Surrogate-model predictions

According to ML-predicted r2SCAN+rVV10, Fm-3m Co2MnSi(211) on Cmcm BaPd(111) has a work of separation of 2.32 J/m².
At the ML-predicted r2SCAN+rVV10 level, hexagonal Co(0001) with a cubic PtIn2(110) overlayer shows a work of separation of 2.7 J/m².
At the ML-predicted r2SCAN+rVV10 level, orthorhombic PtSi(011) with a hexagonal Ru(10-10) overlayer shows a work of separation of 3.8 J/m².
According to ML-predicted r2SCAN+rVV10, hexagonal CaIn2P2(10-10) with a rhombohedral Bi(01-15) overlayer (remark: this method failed a lab check: work of separation) has a work of separation of 0.49 J/m².
According to ML-predicted r2SCAN+rVV10, cubic SrF2(111) with a hexagonal BaAg5(10-10) overlayer (remark: this method failed a lab check: work of separation) has a work of separation of 0.46 J/m².
At the ML-predicted r2SCAN+rVV10 level, Im-3m Cr(110) on Pnma BaBr2(001) (remark: this method failed a lab check: work of separation) shows a work of separation of 0.76 J/m².
According to ML-predicted r2SCAN+rVV10, the Al(001)–Ni2Si(100) interface (remark: this method has passed no lab check, and failed one on pairs that react) has a work of separation of 3.1 J/m².
According to ML-predicted r2SCAN+rVV10, P4/nmm LaSF(001) on P63mc CdBr2(0001) [4H polytype] has a work of separation of 0.21 J/m².
At the ML-predicted r2SCAN+rVV10 level, R-3c Zr3O(11-23) on P42/mnm ZnF2(100) (remark: this method failed a lab check: work of separation) shows a work of separation of 2.8 J/m².
At the ML-predicted r2SCAN+rVV10 level, Im-3m Fe(100) on Pnma BeAl2O4(100) (remark: this method failed a lab check: work of separation) shows a work of separation of 1.8 J/m².
According to ML-predicted r2SCAN+rVV10, cubic NaI(110) with a cubic Si(110) overlayer has a work of separation of 0.45 J/m².
According to ML-predicted r2SCAN+rVV10, rhombohedral KLuS2(10-14) with a cubic Ir(100) overlayer (remark: this method failed a lab check: work of separation) has a work of separation of 1.49 J/m².
According to ML-predicted r2SCAN+rVV10, cubic TbTe(100) with a hexagonal Lu(10-10) overlayer has a work of separation of 1.57 J/m².
According to ML-predicted r2SCAN+rVV10, cubic GaAs(110) with a cubic ScN(100) overlayer has a work of separation of 0.45 J/m².
At the ML-predicted r2SCAN+rVV10 level, Nb(110) on SrMoO4(001) (scheelite structure) (remark: this method failed a lab check: a work of adhesion's change between two substrates) shows a work of separation of 1.88 J/m².
According to ML-predicted r2SCAN+rVV10, cubic Ge(111) with a trigonal Te(10-10) overlayer has a work of separation of 0.84 J/m².